Crystal  Theory  Remark  Result
Bi2Se3 (0001) (R-3m)/NdAlO3 (01-12) (R-3c) heterointerface  ML-r²SCAN+rVV10 with HSE06 band edges  4f levels left out  VBO (Bi2Se3 − NdAlO3) 1.0 eV
ZnO (10-10) (P63mc)/PbS (100) (Fm-3m) heterointerface, fit 2  ML-r²SCAN+rVV10 with HSE06 band edges  -  VBO (ZnO − PbS) -2.0 eV
AgGaS2 (101) (I-42d)/LaCuOS (101) (P4/nmm) heterointerface  ML-r²SCAN+rVV10 with HSE06 band edges  -  VBO (AgGaS2 − LaCuOS) -0.7 eV
R-3m CdCN2(01-12) on P-4m2 AlGaAs2(100) [zincblende (110)]  ML-r²SCAN+rVV10 with HSE06 band edges  -  VBO (CdCN2 − AlGaAs2) -1.4 eV
F-43m CdS(110) on F-43m ThNiSn(110)  ML-r²SCAN+rVV10 with HSE06 band edges  -  VBO (CdS − ThNiSn) -1.8 eV
Fm-3m NaBr(100) on F-43m ScNiBi(110)  ML-r²SCAN+rVV10 with HSE06 band edges  -  VBO (NaBr − ScNiBi) -4.7 eV
SnSe2 (0001) (P-3m1)/CdCN2 (01-12) (R-3m) heterointerface  ML-r²SCAN+rVV10 with HSE06 band edges  -  VBO (SnSe2 − CdCN2) -0.5 eV
CdSe (10-10) (P63mc)/CsPbBr3 (100) (Pm-3m) heterointerface  ML-r²SCAN+rVV10 with HSE06 band edges  -  VBO (CdSe − CsPbBr3) -0.7 eV